Estimated by a model fitted to DFT

compound	symmetry	case	theory	result
CdTe	-	F substituting Te and migrating via a Te vacancy in the +1 charge state, zinc-blende	ML-predicted r2SCAN	rate-limiting migration barrier 1.6 eV
YOF	-	Ti_int [+4], rhombohedral	surrogate r2SCAN	migration barrier 1.99 eV
SiC	F-43m	interstitial Mn atoms in charge state 0, 3C	surrogate r2SCAN	energy barrier for diffusion (excluding formation) 2.52 eV
Al2O3	-	interstitial Co atoms in charge state +3, θ-phase	ML-predicted r2SCAN	migration barrier 1.47 eV